Surrogate-model predictions

## hexagonal BN, one Al atom in place of a host B atom and a single P atom replacing B on neighbouring sites
ML-HSE06 results
remark: shallow levels aren't counted
thermodynamic charge transition level (-1/-2) from the valence band: 5.21 eV

## zinc-blende SiC, Cl on C's site next to Zn on Si's site
surrogate HSE06 results
remark: shallow levels aren't counted
+1/0 level relative to the VBM: 1.98 eV